Estimates from a network trained on simulations for real and hypothetical materials (not calculations).

ML-r2SCAN gives Ba3BiO (Pm-3m) an electrical resistivity at 300 K of 43.3 uOhm cm.

ML-r²SCAN+rVV10 with HSE06 band edges gives monolayer MoSe2 on ZrTe2 (remark: this method failed a lab check) an Ec − EF at the interface of 1.16 eV.

ML-r²SCAN+rVV10 with HSE06 band edges gives Sb_Te in GaTe (P6_3/mmc, #194) (remark: further charges may be stable) a (−1/0) acceptor level above the valence band of 0.01 eV.

ML-r²SCAN+rVV10 gives neutral V_Se in CaTe4Se8 (R-3m, #166) (in the selenium-rich limit) a defect formation enthalpy ΔHf of 0.58 eV.

an ML model of a learned potential predicts that melt-quenched amorphous La2O3–SiO2–Y2O3 (57.4 mol% La2O3, 36.1 mol% SiO2, 6.6 mol% Y2O3) has a density of 5.45 g/cm3.

ML-r²SCAN+rVV10 predicts that Zn(0001) bonded to Mn5Si3-structured Ti5Si3(10−10) (remark: this method failed a lab check) has an interface separation energy of 2.32 J/m^2.

ML-r²SCAN+rVV10 predicts that 2L-La2Cl5 (remark: this method failed a lab check) has a separation energy per unit area of 0.240 J/m^2.

ML-r²SCAN, quasi-harmonic to first order gives CdCN2 (I-42d, #122) a mean linear thermal expansion coefficient at 300 K from r2SCAN of 3.4 ppm/°C.

ML-r²SCAN+rVV10 with HSE06 band edges predicts that P-3m1 HfS2(0001) on P-3m1 Nd2O3(0001) (remark: 4f levels left out) has a barrier height for holes going from HfS2 to Nd2O3 of -0.29 eV.

ML-r2SCAN gives RuLi2SrF8 (P2/m, #10) an E_form of -2.93 eV/atom.

ML-r2SCAN gives the (101) face of SnAlZn2Ba (I4mm, #107) a workfunction of 2.45 eV.

ML-r2SCAN predicts that neutral V_Hg in Zn2HgSiS5 (P1, #1) (in the mercury-rich limit) has a defect formation enthalpy ΔHf of 2.57 eV.